None of the values below was calculated or measured; each is a machine-learned estimate of what the named method would yield. Some random noise has been added.

Modelling Co at an interstitial site paired with Br substituting for N at nearest-neighbour distance in cubic BN with ML-predicted HSE06, one finds that the neutral complex binding energy is 0.9 eV.
The ML-predicted HSE06 prediction for the defect-defect binding energy of an extra O atom between lattice sites immediately neighbouring the Al interstitial in HfZrO4 (Pc) (remark: all defects neutral) is 4.7 eV.
For the Mn-on-W substitution and an added F atom on top of the layer on neighbouring sites in monolayer WSe2, we find the ML-predicted HSE06 pair dissociation energy (energy needed to split the neutral pair into isolated neutral defects) to be 1.6 eV.
Using ML-predicted HSE06, we find that the binding energy (separated minus paired, all defects neutral) for one Ni atom in place of a host In atom paired with the As-on-P substitution at nearest-neighbour distance in InP (F-43m) is about 0.5 eV.
With ML-predicted HSE06, the binding energy (neutral pair relative to its separate neutral parts, positive if bound) for WSe2 (P63/mmc) containing substitutional Ge on the W site and Br at a site normally held by Se as nearest neighbours is 1.57 eV.
Note that the ML-predicted HSE06 pair stabilization energy (energy saved by combining two neutral defects into a neutral complex) for a vacancy left by a missing O atom directly beside the Co-on-Y substitution in Y2O3 is 1.6 eV.
According to ML-predicted HSE06, the neutral complex binding energy for Co substituting for Al and the Nb_Al substitutional defect on neighbouring sites in AlAs (F-43m) equals about 1.2 eV.
The ML-predicted HSE06 number for the defect binding energy (pair and separate parts all uncharged, positive means bound) of a complex of the H interstitial and Bi occupying one Sr site at nearest-neighbour separation in SrTiO3 is about 0.9 eV.
Based on ML-predicted HSE06, the neutral binding energy (referenced to the two isolated neutral defects, positive if pairing is favoured) for a defect pair in zinc-blende GaP with Cr at a site normally held by Ga next to an interstitial Nb atom is estimated at 2.22 eV.
The pair binding strength (energy by which the neutral pair lies below its separate neutral constituents) that ML-predicted HSE06 assigns to C on the O sublattice and one Pt atom in an interstitial position side by side in SnO2 (P42/mnm) is 3.7 eV.
Within ML-predicted HSE06, the neutral-pair binding energy (positive when the pair is more stable than its separate neutral parts) for N on the O sublattice directly beside one Mo atom in place of a host Ti atom in anatase TiO2 comes to 1.4 eV.
The ML-predicted HSE06 pairing energy (isolated neutral defects minus neutral pair, positive if bound) for an added B atom on top of the layer adjacent to one Cd atom in place of a host Te atom in monolayer MoTe2 is 1.9 eV.
Next is Au occupying one Sr site paired with a vacancy on the O sublattice at nearest-neighbour distance in tetragonal SrTiO3, where ML-predicted HSE06 puts the binding energy (cost of moving the two defects far apart, all species neutral) at 3.5 eV.
At the ML-predicted HSE06 level, the binding energy (separated minus paired, all defects neutral) for interstitial Cl trapped at the V_Ce defect in fluorite CeO2 is about 2.04 eV.
